# A fitted model's guesses for materials that may not exist (not calculations)

When Sn3GeS4 (R3) is calculated with ML-r2SCAN+rVV10, the r2SCAN-BTE orientationally averaged lattice thermal conductivity at 300 K in the isotopically pure limit is 1.69 W/(m·K).
When LaIn₂B₆At₃O₁₂ (P2₁2₁2₁) is calculated with ML-r2SCAN+rVV10, the r2SCAN-BTE orientationally averaged lattice thermal conductivity at 300 K in the isotopically pure limit is 1.40 W/(m·K).
We ran ML-DFT-r2SCAN on YWN₃ (Pmc2₁) (T = 300 K) and found that its κL (isotopically pure) is 8.0 W/(m·K).
We ran ML-DFT-r2SCAN on Ca₃NiO₄ (Pmn2₁) and found that its r2SCAN-BTE orientationally averaged lattice thermal conductivity at 300 K in the isotopically pure limit is 9.9 W/(m·K).
When Ra₂MoO₃F₄ (Cc) (T = 300 K) is calculated with ML-DFT-r2SCAN, the κL (isotopically pure) is 1.12 W/(m·K).
We ran ML-r2SCAN+rVV10 on LiBiSe2 (Fd-3m) (temperature: 300) and found that its r2SCAN-BTE orientationally averaged lattice thermal conductivity at 300 K in the isotopically pure limit is 0.97 W/(m·K).
We ran ML-DFT-r2SCAN on Ba₂Ca₃Si₁₆Ge₇N₃₄ (P2₁/c) (temperature: 300) and found that its r2SCAN-BTE orientationally averaged lattice thermal conductivity at 300 K in the isotopically pure limit is 4.9 W/(m·K).
When Ni2ZnO3 (Pmmn) (at 300 K) is calculated with ML-DFT-r2SCAN, the κL (isotopically pure) is 16.3 W/(m·K).
When ZnRh2O4 (P21/m) (temperature: 300) is calculated with ML-DFT-r2SCAN, the r2SCAN-BTE orientationally averaged lattice thermal conductivity at 300 K in the isotopically pure limit is 17.1 W/(m·K).
We ran ML-DFT-r2SCAN on BePt₃O₆ (Cmmm) and found that its r2SCAN-BTE orientationally averaged lattice thermal conductivity at 300 K in the isotopically pure limit is 39 W/(m·K).
We ran ML-r2SCAN+U on KBa₂AlO₄ (Pnma) (T = 300 K) and found that its κL (isotopically pure) is 1.28 W/(m·K).
We ran ML-DFT-r2SCAN on Ti₂GeO₆ (P4₂/mnm) (temperature: 300) and found that its r2SCAN-BTE orientationally averaged lattice thermal conductivity at 300 K in the isotopically pure limit is 8.1 W/(m·K).
We ran ML-DFT-r2SCAN on CaNd₄Si₃O₁₃ (P6₃) and found that its r2SCAN-BTE orientationally averaged lattice thermal conductivity at 300 K in the isotopically pure limit is 1.72 W/(m·K).
When Ca2ScGaS5 (Cmc21) (at 300 K) is calculated with ML-r2SCAN+rVV10, the κL (isotopically pure) is 2.29 W/(m·K).
We ran ML-r2SCAN+U on ZnCoAlO4 (Cm) (at 300 K) and found that its κL (isotopically pure) is 37 W/(m·K).
We ran ML-r2SCAN+rVV10 on Y₂MnGaP₄S₁₄ (P1̄) (T = 300 K) and found that its κL (isotopically pure) is 1.45 W/(m·K).